| Compound | Theory | Remark | W<sub>sep</sub> [J/m^2] |
|---|---|---|---|
| double-layer LaAgP2Se6 | ML-r²SCAN+rVV10 | this method failed a lab check | 0.261 |